Properties predicted by machine learning for known or invented materials (not simulated directly)

Crystal; Functional; Remark; Electron barrier [eV]
orthorhombic Cu3Sn(021)/cubic Si(111) interface, lattice match 2; ML-r2SCAN+rVV10 with HSE06 band edges; this method failed a lab check; 0.61
α-Co2Si(001)/antiferroelectric PbZrO3(011) interface; ML-r2SCAN+rVV10 with HSE06 band edges; this method failed a lab check; 1.37